Surrogate-model predictions

| Crystal | Functional | Work of separation [J/m²] |
|---|---|---|
| Immm V3B4(112) on Pmmn TaNi3(010) | surrogate r²SCAN+rVV10 | 4.69 |
| HfIr3(111) grown on Nb2AlC(0001) | surrogate r²SCAN+rVV10 | 5.88 |